formula; theory; remark; result
GaSb/InAlAs (87.5% In) heterojunction, pseudomorphic on GaSb(110); ML-HSE06+SOC; this method failed a lab check; valence band discontinuity ΔEv (positive if higher in GaSb) 0.64 eV
AlSb/AlPSb (68.75% Sb) heterojunction, pseudomorphic on InAs(110); ML-HSE06+SOC; this method failed a lab check; valence band discontinuity ΔEv (positive if higher in AlSb) 0.17 eV
GaAs/MgSTe (12.5% Te) heterojunction, pseudomorphic on In0.3125Al0.6875P(110); ML-HSE06+SOC; this method failed a lab check; valence band discontinuity ΔEv (positive if higher in GaAs) 1.65 eV
ZnSe/InP heterojunction, pseudomorphic on GaSb(001); ML-HSE06+SOC; this method failed a lab check; valence band discontinuity ΔEv (positive if higher in ZnSe) -0.24 eV
CdMgTe (50% Cd)/CdMgTe (12.5% Cd) heterojunction, pseudomorphic on AlSb(001); ML-HSE06+SOC; this method failed a lab check; valence band discontinuity ΔEv (positive if higher in Cd0.5Mg0.5Te) 0.29 eV
GaAsP (25% P)/In0.5Al0.5As0.0625P0.9375 heterojunction, pseudomorphic on MgS0.9375Te0.0625(001); ML-HSE06+SOC; this method failed a lab check; valence band discontinuity ΔEv (positive if higher in GaAs0.75P0.25) 0.67 eV
In0.5625Al0.4375N0.8125P0.1875/AlGaAs (75% Al) heterojunction, pseudomorphic on GaAs(001); ML-HSE06+SOC; this method failed a lab check; valence band discontinuity ΔEv (positive if higher in In0.5625Al0.4375N0.8125P0.1875) -0.23 eV
GaAs/Al0.625Ga0.375As0.8125Sb0.1875 on In0.125Al0.875As(001); ML-HSE06+SOC; this method failed a lab check; valence band discontinuity ΔEv (positive if higher in GaAs) 0.11 eV